Rough figures, taken from calculations and perturbed at random

3C-SiC, V_C defect directly beside one N atom in place of a host C atom | approximate HSE06 | reaction energy gain for N_C(+1) + v_C(+1) → N_C–v_C(+2) -0.39 eV
BN (F-43m), vacancy on the N site | approximate HSE06 (remark: v_N can rearrange into a lower defect) | transition level for +2/+1 relative to the VBM 0.6 eV
monoclinic ZrO2 (P21/c), Ge_Zr-Sc_Zr complex | approximate HSE06 | charge-neutral pair binding energy 0.71 eV
rock-salt MgO, Cu_i^+1 | approximate r2SCAN | long-range migration barrier (in all three dimensions) 0.23 eV